B in Ti at 600 K by ML-r²SCAN → free energy change per solute atom on segregation from the bulk to grain boundaries -0.38 eV
Ag2CdSiTe4 [I-42m], V_Ag defect by ML-r2SCAN+rVV10 with HSE06 band edges (remark: further charges may be stable) → acceptor ionization energy (0/-1) 0.04 eV
Ti (0001)/HfC (110) by ML-r2SCAN+rVV10 (remark: this method failed a lab check) → work of interfacial separation per unit area 5.57 J/m²
Al2Te3 in bilayer form by ML-r2SCAN+rVV10 (remark: this method failed a lab check) → separation work 0.221 J/m²
ScTiN2 [R-3m] by ML-r²SCAN → ρ(300 K) 16.0 μΩ·cm
SrGa3Si3 [Cmcm], (130) surface by ML-r²SCAN → γ_surf 0.63 J/m²
amorphous Al40B37Y23 oxide by ML-r2SCAN+rVV10 (remark: a learned potential made the glass) → density ρ 3.38 g/cc
CsCO2N4 [P-1] by ML-r²SCAN → electron effective mass 17.1 m₀
LaScO3/La0.5Bi0.5Al0.5Ga0.5O3 on La0.5Y0.5Ga0.25Sc0.75O3(001) by an ML model of a dielectric-dependent hybrid with spin–orbit coupling (remark: this method failed a lab check) → valence-band edge of LaScO3 above that of La0.5Bi0.5Al0.5Ga0.5O3 -0.37 eV
Sn (100)/WO3 (−101) by ML-r2SCAN+rVV10 with HSE06 band edges → Φ_Bn 0.00 eV
AgCa/amorphous ZrO2 gate stack, interfacial oxygen 4.5 nm⁻² by ML-r²SCAN (remark: a learned potential made the glass) → unrelaxed W_sep 3.33 J/m²
C6H5Cl3RbNO5Ru [P-1] by ML-r2SCAN+rVV10 → hole effective mass 20.8 m₀
Al2H20C10S2O [P2/c] by ML-HSE06 → predicted VBM–CBM gap 5.24 eV
Cs4Rb2Cd9F24 [P-1] by ML-r2SCAN+rVV10 → static dielectric constant ε_0 8.1
crystalline V3TaN4 on amorphous Al2O3 with 4.5 O/nm² between them by ML-r²SCAN (remark: a learned potential made the glass; this method failed a lab check) → gate electrode EWF 5.43 eV
MnCrSc2O8 [P63/m] by ML-r2SCAN+U → electron effective mass 4.4 m₀